Properties predicted by machine learning (not calculations).

1. Ga(010)/BN(0001) (layered boron nitride structure): ML-r2SCAN+rVV10 with HSE06 band edges n-type Schottky barrier height 3.46 eV
2. V(110)/Sn-terminated SrSnO3(010) (orthorhombic perovskite type): ML-r2SCAN+rVV10 with HSE06 band edges n-type Schottky barrier height 0.07 eV